Machine-learning estimates, not calculations

| formula | method | remark | ideal work of separation (W_sep) [J/m²] |
|---|---|---|---|
| fcc Au(111) deposited on tetragonal NbPd3(001) | ML-predicted r²SCAN+rVV10 | - | 3.38 |
| cubic La(111) deposited on tetragonal KAgO(110) | ML-predicted r²SCAN+rVV10 | this method failed a lab check: work of separation | 1.92 |
| I41/amd Mo2N(001) on P4132 Mo3Al2C(100) | ML-predicted r²SCAN+rVV10 | - | 4.44 |
| cubic NiMnSb(110) deposited on rhombohedral Ti8C5(01-15) | ML-predicted r²SCAN+rVV10 | - | 2.59 |
| L12 ThRh3(110) deposited on orthorhombic Sb2Se3(101) | ML-predicted r²SCAN+rVV10 | this method failed a lab check: work of separation | 2.77 |
| hexagonal Pd2Ge(10-10) deposited on fcc Pd(111) | ML-predicted r²SCAN+rVV10 | - | 3.34 |
| hexagonal Pd2Ge(10-10) deposited on hexagonal Pt2Si3(0001) | ML-predicted r²SCAN+rVV10 | - | 2.79 |
| C2/c LiTa3O8(110) on Fm-3m GeTe(110) | ML-predicted r²SCAN+rVV10 | - | 0.41 |
| Ccce AuSn4(001) on P63/mmc Al5C3N(0001) | ML-predicted r²SCAN+rVV10 | this method failed a lab check: work of separation | 0.71 |
| P-62m TaN(10-11) on Fd-3m Bi2Ru2O7(100) | ML-predicted r²SCAN+rVV10 | - | 2.35 |
| tetragonal InPS4(100) deposited on wurtzite-derived Mg2PN3(100) | ML-predicted r²SCAN+rVV10 | - | 0.49 |
| P63/mmc La(0001) on Fm-3m CoSi2(110) | ML-predicted r²SCAN+rVV10 | - | 3.34 |
| cubic YZn(100) deposited on rhombohedral Sb2Te2Se(0001) | ML-predicted r²SCAN+rVV10 | this method failed a lab check: work of separation | 2.44 |
| hexagonal Zr3Al3C5(0001) deposited on hexagonal Tm(10-10) | ML-predicted r²SCAN+rVV10 | - | 3.12 |
| tetragonal TiSb2(101) deposited on tetragonal Ta3B2(110) | ML-predicted r²SCAN+rVV10 | - | 3.52 |
| tetragonal Nb4N5(100) deposited on monoclinic AlNbO4(001) | ML-predicted r²SCAN+rVV10 | this method failed a lab check: work of separation | 1.25 |
| rock-salt InTe(100) deposited on cubic SrS(100) | ML-predicted r²SCAN+rVV10 | this method failed a lab check: work of separation | 0.66 |
| fcc Pb(100) deposited on cubic YB12(110) | ML-predicted r²SCAN+rVV10 | - | 1.47 |
| bcc Mo(100) deposited on cubic BaF2(110) | ML-predicted r²SCAN+rVV10 | this method failed a lab check: work of separation | 0.93 |
| Fm-3m Cu(100) on Fm-3m NaBr(110) | ML-predicted r²SCAN+rVV10 | this method failed a lab check: work of separation | 0.52 |
| cubic Nb3Sn(110) deposited on cubic CsAu(110) | ML-predicted r²SCAN+rVV10 | this method failed a lab check: work of separation | 1.54 |
| hexagonal Be(10-10) deposited on L10 NbIr(101) | ML-predicted r²SCAN+rVV10 | - | 4.34 |
| hexagonal SrAg5(0001) deposited on fcc Pt(100) | ML-predicted r²SCAN+rVV10 | - | 3.61 |
| tetragonal Sn(110) deposited on cubic ScAl3(100) | ML-predicted r²SCAN+rVV10 | - | 1.75 |
| perovskite Ti3AlC(111) deposited on rhombohedral PtTe(0001) | ML-predicted r²SCAN+rVV10 | - | 2.12 |
| hexagonal NiSb(10-10) deposited on CrB-type NiB(111) | ML-predicted r²SCAN+rVV10 | - | 1.32 |
| cubic Ta3Al2C(110) deposited on cubic FeCo(110) | ML-predicted r²SCAN+rVV10 | - | 3.86 |
| P6422 TaSi2(0001) on P41212 SiO2(101) | ML-predicted r²SCAN+rVV10 | this method failed a lab check: work of separation | 2.48 |
| cubic Rb2TeCl6(110) deposited on cubic Ge(110) | ML-predicted r²SCAN+rVV10 | - | 0.58 |
| fluorite-type NiSi2(110) deposited on α-Cr2O3(01-12) | ML-predicted r²SCAN+rVV10 | this method failed a lab check: work of separation | 1.42 |
| tetragonal PaAs2(001) deposited on fcc Ag(100) | ML-predicted r²SCAN+rVV10 | - | 1.68 |
| rhombohedral RbTmS2(10-14) deposited on rhombohedral Bi2Te3(0001) | ML-predicted r²SCAN+rVV10 | - | 0.33 |